Co(0001) on SiC(10−10) (4H structure) was studied in ML-r²SCAN+rVV10 with HSE06 band edges, where its barrier height Φ_Bn equals 1.6 eV. Within ML-r²SCAN+rVV10 with HSE06 band edges, the NbN(10-10) [P-6m2]/Li3Sb(111) [Fm-3m] interface, fit 3 (remark: this method failed a lab check) is found to have a barrier height Φ_Bn of 1.2 eV. KBa2Ta3O10 (P63/mmc) was studied in ML-r²SCAN, where its formation energy per atom equals -3.2 eV/atom. Na2CdSiO4 (I-42m) was studied in ML-r²SCAN, where its average linear thermal expansion coefficient at 300 K equals 11 ppm/°C. the PdSi(111)/Ag(001) interface was studied in ML-r²SCAN+rVV10 (remark: this method failed a lab check), where its interfacial cleavage energy equals 2.1 J/m^2. a-W59B41 was studied in ML-r²SCAN (remark: a learned potential made the glass), where its per-atom formation energy equals 0.0 eV/atom. Within ML-r²SCAN+rVV10, Zn2O(OH)2 (P-1) is found to have a CBM effective mass of 0.4 m0. Within an ML model of a dielectric-dependent hybrid with spin–orbit coupling, a β-(In0.25Ga0.75)2O3/β-(Al0.125Ga0.875)2O3 heterostructure, pseudomorphic on β-Al0.75Ga1.25O3(010) (remark: this method failed a lab check) is found to have a conduction band step from the first layer to the second layer of 0.8 eV. Within ML-r²SCAN, amorphous Si61Y39 oxynitride with 21% N (remark: a learned potential made the glass) is found to have a predicted band gap including tail states of 3.8 eV. Zr4O3F5 (Pc) was studied in ML-r²SCAN+U, where its predicted energy gap equals 0.5 eV. the Pt(111)/ML arsenene junction was studied in ML-r²SCAN+rVV10, where its energy per unit area to separate the interface into unrelaxed slabs equals 1.9 J/m^2. Sb on Te's site in Al2Te3 (P61) was studied in an ML model of the study of a defect (r²SCAN+rVV10, against HSE06's band edges) (remark: further charges may be stable), where its defect formation energy E_f (E_F at midgap, most favorable chemical potentials) equals 0.7 eV. a (112)-oriented CaPt2Ag surface (I4/mmm) was studied in ML-r²SCAN, where its specific surface energy equals 1.0 J/m^2. Li8Sb2Te (Immm) was studied in ML-HSE06, where its predicted energy gap equals 1.4 eV. Within ML-r²SCAN, a crystalline NiRh electrode on HfO2 (remark: a learned potential made the glass) is found to have a work per unit area to separate the interface without relaxation of 1.5 J/m^2. Within ML-r²SCAN with hybrid band edges, amorphous In0.8Ta0.2O1.7 on GaAs (remark: a learned potential made the glass; this method failed a lab check) is found to have a conduction band offset (insulator minus the semiconductor) of -0.6 eV. Within ML-r²SCAN+rVV10, the PbBi2Te4 bilayer (remark: this method failed a lab check) is found to have a reversible work of separation per unit interface area of 0.31 J/m^2. MnCrSF5 (P1) was studied in ML-r²SCAN+U and HSE06, where its static relative permittivity equals 6.0. monolayer PdS2 on TiC(100) was studied in ML-r²SCAN+rVV10, where its energy per unit area to separate the interface into unrelaxed slabs equals 0.6 J/m^2. SrHf(BO3)2 (R-3) was studied in ML-HSE06, where its electronic dielectric constant equals 3.0. Within ML-r²SCAN+rVV10, a (103)-oriented surface of keutschite (AgCu2AsS4) is found to have a specific surface energy of 0.5 J/m^2. amorphous Hf59Ge37Lu4 oxide was studied in ML-r²SCAN (remark: a learned potential made the glass), where its low-frequency dielectric constant equals 14. WO3(001) [P4/nmm] with a ZnSe(110) [F-43m] overlayer was studied in ML-r²SCAN+rVV10 (remark: this method failed a lab check), where its work of separation (WoS) equals 0.3 J/m^2. Within ML-r²SCAN+rVV10, LiGa6Si (Imma) is found to have a hole effective mass of 0.29 m0.